To the reader: each result here is what a machine-learned model estimates the named functional would give, not a calculation or measurement. Some random noise has been added.

When Cd on W's site next to interstitial Ru in 2H-WS2 (P63/mmc) is treated with ML-HSE06 hybrid DFT, the binding energy (positive if they attract) (between neutral defects) is 1.7 eV.
In ML-HSE06 hybrid DFT, the pair binding energy (energy cost of separating the pair) for neutral defects associated with Ag incorporated on the B sublattice adjacent to an interstitial Al atom in cubic boron monoarsenide (F-43m, No. 216) is 2.28 eV.
Going by ML-HSE06 hybrid DFT, the pair binding energy (energy released on pairing) for neutral pair from neutral constituents for a complex of a Ti interstitial and a B interstitial in alpha-Al2O3 (R-3c, rhombohedral) should be about 1.9 eV.
With ML-HSE06 hybrid DFT, the binding energy Eb for neutral defects (energy cost of separating the pair) for the tantalum-zirconium pair (Ta_i–Zr_i) in tetragonal STO (I4/mcm, no. 140) is about 0.3 eV.
Question: For a Na interstitial next to an O vacancy in monoclinic HfO$_{2}$ (P2$_{1}$/c, no. 14), what is the complex binding energy (> 0 is attractive) for neutral defects in ML-HSE06 hybrid DFT? Answer: 1.0 eV.
The ML-HSE06 hybrid DFT result for the pairing energy (neutral defects, positive means attraction) of the zirconium-silver pair (Zr<sub>Si</sub>–Ag<sub>i</sub>) in zinc blende Si<sub>0.5</sub>Ge<sub>0.5</sub> (No. 216, ordered alloy) is about 1.9 eV.
Within ML-HSE06 hybrid DFT, the binding energy Eb (neutral pair from neutral constituents, energy released on pairing) for a defect pair of tungsten-site gallium and tungsten-site beryllium in 2H-WS₂ (P6₃/mmc) comes to 0.9 eV.
The short answer is that the ML-HSE06 hybrid DFT binding energy of the complex (positive means attraction) for neutral pair from neutral constituents for the (Ag_i + Ni_Ga) complex in GaN is 2.8 eV.
With the ML-r2SCAN meta-GGA functional, the relaxed separation work (lower of the values for leaving the impurity on the film or on the substrate) for Tl(0001)/B-terminated CuAl2-type W<sub>2</sub>B(001) with a sheet density of 6.5e14 S atoms per cm² between film and substrate (remark: not checked against measurements) works out to 0.4 J/m^2.
With exchange and correlation described by ML-HSE06 hybrid DFT, the binding energy (positive if they attract) (between neutral defects) for the Sc<sub>Si</sub>–Ag<sub>Si</sub> complex in zinc blende Si<sub>0.5</sub>Ge<sub>0.5</sub> (#216, an ordered alloy) is 0.9 eV.
With exchange and correlation described by ML-HSE06 hybrid DFT, the binding energy (positive if they attract) (between neutral defects) for a complex of Zn-site Ru and interstitial Na in ZnO is 0.6 eV.
ML-HSE06 hybrid DFT | Ge containing one Au atom in an interstitial position attached to the dopant-decorated vacancy Sb2V (remark: all defects neutral) | interstitial-to-cluster binding energy | 3.7 eV
The binding energy (positive if they attract) (between neutral defects) obtained with ML-HSE06 hybrid DFT for Na on Si's site next to interstitial Na in diamond cubic Si (Fd-3m) is 2.0 eV.
Entry for a vacancy–Ru defect pair (V(Zn)–Ruᵢ) in ZnSe (zinc(II) selenide): ML-HSE06 hybrid DFT Eb (neutral pair from neutral constituents, > 0 is attractive) = 4.0 eV.
Estimated best-site segregation energy (interface minus semiconductor interior) for substitutional Sb on the Ge site at the interface of Ge(111) with an overlayer of Nb<sub>5</sub>Si<sub>3</sub> (relaxed from COD 1528784) (remark: an idealized interface) (ML-r2SCAN meta-GGA): -0.92 eV.
We report the ML-r2SCAN meta-GGA segregation energy (final minus initial energy as the dopant leaves the semiconductor interior for the best interface site) for substitutional C at the buried interface of ZrN-covered Ge(100) (remark: an idealized interface) as 0.09 eV.
ML-HSE06 hybrid DFT puts the association energy for neutral defects (energy cost of separating the pair) for P incorporated on the O sublattice paired with W incorporated on the Hf sublattice in orthorhombic hafnium(IV) oxide (HfO₂) (Pca2₁, #29) at 1.4 eV.
The relaxed separation work (lower of the values for leaving the impurity on the film or on the substrate) obtained with ML-r²SCAN+rVV10 for Sb(0001) on matlockite-type LaOBr(001) with an amount of H equivalent to 1.89 ML where the two meet (remark: this method failed a lab check: a work of adhesion's change between two substrates) is 0.28 J/m^2.
